Values estimated by a neural network for possibly hypothetical materials

With ML-r2SCAN+rVV10, we obtain for a-Al31.7Si6Hf2.4O50.9N9 (remark: a learned potential made the glass) a mass per unit volume of 3.6 g/cm³.
Calculations on a-B-Hf-La-O (cation ratio B:Hf:La = 73:14:13) with ML-r2SCAN+rVV10 (remark: a learned potential made the glass) yield a mass per unit volume of 4.0 g/cm³.
Calculations on a-Hf-La-Ge-O (cation ratio Hf:La:Ge = 63:24:13) with ML-r2SCAN+rVV10 (remark: a learned potential made the glass) yield a mass per unit volume of 8.0 g/cm³.
Calculations on a-Ga26.4Al16.2O44.2N13.2 with ML-r2SCAN+rVV10 (remark: a learned potential made the glass) yield a mass per unit volume of 4.5 g/cm³.
With ML-r2SCAN+rVV10, we obtain for a-(Ti0.92Si0.08)O2 (remark: a learned potential made the glass) a mass per unit volume of 3.8 g/cm³.
Calculations on amorphous Bi56P44 oxide with ML-r2SCAN+rVV10 (remark: a learned potential made the glass) yield a mass per unit volume of 6.4 g/cm³.
Calculations on amorphous hafnium-tellurium (39 at.% Hf and 61 at.% Te) with ML-r2SCAN+rVV10 (remark: a learned potential made the glass) yield a mass per unit volume of 8.4 g/cm³.
Calculations on amorphous niobium-germanium-tellurium (16 at.% Nb, 30 at.% Ge and 54 at.% Te) with ML-r2SCAN+rVV10 (remark: a learned potential made the glass) yield a mass per unit volume of 5.5 g/cm³.